Estimates, from a fitted model

Each compound, then its ML-estimated band gap [electronvolts]
Sb<sub>2</sub>Te<sub>2.13</sub>Se<sub>0.87</sub> is 0.31
SmBiFe2O6 is 1.84
LiGaSi<sub>2</sub>Se<sub>6</sub> is 2.88
GaAgGeO<sub>4</sub> is 3.36
Al0.64In0.13Ga0.23N0.25P0.75 is 2.01
WCuS<sub>3</sub> is 1.10
Zn<sub>0.8016</sub>Cd<sub>0.2004</sub>Te<sub>0.97</sub>As<sub>0.028</sub> is 1.93
CH<sub>6</sub>I<sub>3</sub>NSi is 2.77
I<sub>3</sub>K<sub>2</sub>Na is 5.61
Zr<sub>0.4</sub>Ti<sub>0.6</sub>O<sub>2</sub> is 3.55
I<sub>0.94</sub>Cl<sub>0.06</sub> is 1.22
Y(LiSe)3 is 2.73
BaMg<sub>1.97</sub>Fe<sub>0.03</sub>F<sub>8</sub>Os (P4<sub>2</sub>/mmc) is 3.08
CoCr<sub>1.9</sub>Fe<sub>0.1</sub>O<sub>4</sub> is 2.63
PrCrO<sub>2.7</sub>S<sub>0.3</sub> is 2.35
IrCoNd<sub>2</sub>O<sub>6</sub> is 0.36